Estimates, from a fitted model

# ML-estimated indentation hardness [GPa]; ML-estimated Debye temperature [kelvins]
C4N 23.4, 639
Se12Si5Tl4 0.97, 145
Rb3Zr3Au4 intermetallic 1.94, 142
Te2.75Cu0.05As1.9Se0.15 1.18, 181
erbium neodymium silicide (Er0.9Nd0.1Si1.67) 5.6, 371
BMoP 14.6, 676
P63mc Fe2.01Mn0.03Mo2.98O7.9S0.1 6.3, 439
terbium gadolinium niobium oxide (TbGd2NbO7) 8.2, 429
P-3m1 Bi2.92Pb0.02Te1.01O0.1Se1.63S0.32 0.94, 151
Dy4Hf3S18Si3 3.60, 280
Cu3PS0.8Se3.2 2.85, 272
CaRh3C 4.39, 324
Ir5P2VY2 9.2, 278
zirconium bromide (ZrBr4) 0.73, 127
Mo0.99Re0.01 intermetallic 2.32, 453
barium germanide (Ba5Ge4) 1.95, 179
Co6Er2O25Sr9Zr2 7.9, 413
Fm-3m BIr2S4Sc2 5.4, 286
BOW 23.4, 540
MgZrNi4 intermetallic 8.0, 410
LiLa2Si3 5.4, 389
yttrium phosphide (Y5P3) 5.0, 332
TaGa2 intermetallic 5.4, 328
barium yttrium lithium sulfide (BaYLiS3) 2.66, 305
titanium zirconium carbide (Ti0.62Zr0.38C) 26.5, 807
MoNbTaTiV 5.1, 314
VYb4 0.60, 133
BPrSe 5.9, 325
F9OTi3 5.2, 390
Ga3Ge5 3.66, 296
Co3Pd5 intermetallic 1.91, 341
Co0.96Fe0.015Pd0.0015Ni0.0276SbS0.996 9.4, 403